Task: estimate the ML-HSE06 result for the Sr₂BP₂F (210) surface in #62 (from the bulk band edges).
Answer: ionisation energy 4.32 eV

Q: What does ML-r²SCAN+U give for the Ca₂Sc₄Fe₂NiO₁₂ (11-1) surface in #2 (from the bulk band edges)?
A: The ionisation energy is 5.33 eV.

Task: estimate the ML-HSE06 result for the Sr₃Y₄O₉ (01-12) surface in #155 (from the bulk band edges).
Answer: ionisation energy 5.06 eV

Q: What does ML-r²SCAN+U give for the Eu₃FeO₆ (110) surface in #36 (from the bulk band edges)?
A: The ionisation energy is 4.70 eV.

Q: What does ML-HSE06 give for the CsRbAuH₃ (10-11) surface in #194 (from the bulk band edges)?
A: The ionisation energy is 3.76 eV.

Task: estimate the ML-HSE06 result for the Ba₃Zn₃(TeO₆)(SO₄)₂ (10-10) surface in #150 (from the bulk band edges).
Answer: ionisation energy 6.56 eV

Q: What does ML-r²SCAN give for the TmVO₄ (110) surface in #15 (from the bulk band edges) (remark: 4f levels left out)?
A: The ionisation energy is 6.29 eV.

Q: What does ML-r²SCAN+rVV10 give for the Mg₅P₂OS (110) surface in #81 (from the bulk band edges)?
A: The ionisation energy is 4.46 eV.

Q: What does ML-HSE06 give for the (010) surface of Ag2PbSeS2 in Cmc21 (from the bulk band edges)?
A: The ionisation energy is 5.61 eV.

Q: What does ML-HSE06 give for the TbFeSe₃ (100) surface in #62 (from the bulk band edges) (remark: 4f levels left out)?
A: The ionisation energy is 5.82 eV.

Task: estimate the ML-r²SCAN result for the CaCu₂O₄ (100) surface in #88 (from the bulk band edges).
Answer: ionisation energy 6.18 eV

Task: estimate the ML-r²SCAN+rVV10 result for the GaSnTaO₆ (0001) surface in #182 (from the bulk band edges).
Answer: ionisation energy 7.71 eV